# Learned estimates of DFT results for possibly hypothetical materials (not first-principles results)

CsNbTeO6 (P312, #149) was studied in ML-r2SCAN with spin–orbit coupling, where its valence spin splitting equals 4.69 meV.
SrZnCl4 (I41/a, #88) was studied in ML-r2SCAN with spin–orbit coupling, where its valence spin splitting equals 0.00 meV.